Machine-learning estimates, not calculations

| Crystal | Functional | Remark | Result |
|---|---|---|---|
| tetragonal Dy2O2Te(103)/cubic SrF2(110) interface | ML-predicted r2SCAN+rVV10 | - | separation work 0.77 J/m^2 |
| cubic BP(110)/β-Li3Sb(111) interface | ML-predicted r2SCAN+rVV10 | - | separation work 0.79 J/m^2 |
| CuAu(101) on top of BaO-ended BaSnO3(001) | ML-predicted r2SCAN+rVV10 | this method failed a lab check: a work of adhesion's change between two substrates | ideal work of separation (W_sep) 0.7 J/m^2 |
| P63/mmc ZrNi3(0001) on P-3m1 CaMg2As2(0001) | ML-predicted r2SCAN+rVV10 | this method failed a lab check: work of separation | separation work 1.75 J/m^2 |
| P21212 Pd7Se4(100) on Pm-3m HoHg(110) | ML-predicted r2SCAN+rVV10 | - | separation work 2.89 J/m^2 |
| monoclinic TaSe3(10-1)/cubic CsBr(110) interface | ML-predicted r2SCAN+rVV10 | this method failed a lab check: work of separation | separation work 0.25 J/m^2 |
| tetragonal Mo2B(101)/D88 Ti5Si3(10-11) interface | ML-predicted r2SCAN+rVV10 | - | separation work 5.11 J/m^2 |
| NaCl-type LaBi(100)/cubic InSb(100) interface | ML-predicted r2SCAN+rVV10 | this method failed a lab check: work of separation | separation work 0.99 J/m^2 |
| P63/mmc Nb2AlC(0001) on C2/m ZnV2O6(001) | ML-predicted r2SCAN+rVV10 | this method failed a lab check: work of separation | separation work 3.07 J/m^2 |
| cubic ScPt(110)/tetragonal WSi2(001) interface | ML-predicted r2SCAN+rVV10 | - | separation work 3.52 J/m^2 |
| cubic LuPd(111)/monoclinic CoGe(110) interface | ML-predicted r2SCAN+rVV10 | - | separation work 3.14 J/m^2 |
| cubic RbBr(100)/rhombohedral ScAlCO(01-12) interface | ML-predicted r2SCAN+rVV10 | - | separation work 0.32 J/m^2 |
| P4/nmm BiOI(001) on P63/m Si3N4(10-10) | ML-predicted r2SCAN+rVV10 | - | separation work 0.44 J/m^2 |
| orthorhombic Cu3Sn(001)/hexagonal MoSe2(0001) interface | ML-predicted r2SCAN+rVV10 | this method failed a lab check: work of separation | separation work 0.43 J/m^2 |
| tetragonal MoO2(001)/Co2Si-type Ni2Ge(001) interface | ML-predicted r2SCAN+rVV10 | - | separation work 2.25 J/m^2 |
| Fm-3m NbC(100) on P6422 TaSi2(10-10) | ML-predicted r2SCAN+rVV10 | - | separation work 2.7 J/m^2 |